Surrogate-model predictions

formula, space group, system, functional, remark, result
wurtzite AlN, -, C on Al's site next to In on Al's site, estimated HSE06, shallow levels aren't counted, ε(-1/-3) referenced to the valence band edge 4.98 eV
"hafnon, HfSiO4", -, Ge on Hf's site next to Si on Hf's site, surrogate HSE06, shallow levels aren't counted, ε(-2/-3) referenced to the valence band edge 5.77 eV
monoclinic ZrO2, -, nearest-neighbour pair of Ba on the Zr sublattice and a single Ge atom replacing Zr, surrogate HSE06, shallow levels aren't counted, transition level above valence band (0/-2) 1.85 eV
4H-SiC, -, O at a C site paired with a Ni atom at an interstitial site, ML-estimated HSE06, shallow levels aren't counted, ε(+1/0) − E_V 2.23 eV
α-Al2O3, R-3c, first-neighbour pair formed by an interstitial Cr atom and a single In atom replacing Al, ML-predicted HSE06, shallow levels aren't counted, energy of the +1/0 transition above the valence band top 5.13 eV
beta-Ga2O3, -, single F interstitial paired with the S-on-O substitution at nearest-neighbour distance, estimated HSE06, shallow levels aren't counted, transition level above valence band (+3/+1) 1.39 eV
HfO2, Pca21, nearest-neighbor pair of Be at a Hf site and Ag replacing a Hf atom, ML-estimated HSE06, shallow levels aren't counted, ε(+1/0) above the valence band maximum 0.67 eV
"crystalline InGaZnO4, with Ga and Zn ordered in rows", -, Mg_Ga substitutional defect and the Y_Zn substitutional defect on neighbouring sites, surrogate HSE06, shallow levels aren't counted, thermodynamic charge transition level (+1/0) from the valence band 0.1 eV
A-La2O3, -, vacancy of La next to interstitial Cu, ML-HSE06, shallow levels aren't counted, transition level for -2/-4 relative to the VBM 5.19 eV
bixbyite In2O3, Ia-3, nearest-neighbour pair of an empty In lattice site and S occupying one O site, estimated HSE06, shallow levels aren't counted, (+2/+1) level measured from the valence band maximum 1.9 eV